Calculated results with some random noise added

- anatase TiO2, -4 state of Zr_Ti with a neighbouring V_Ti: approximate HSE06 (remark: The r2SCAN search in 96 sites also met a path whose top is at only about 2.0 eV) migration energy (in all three dimensions) 2.38 eV
- monoclinic ZrO2 in P21/c, Sc-on-Zr substitution adjacent to a single Cl atom replacing O: approximate HSE06 (remark: the host may rearrange around Cl_O–Sc_Zr(+4)) transition level for +4/+2 relative to the VBM 0.34 eV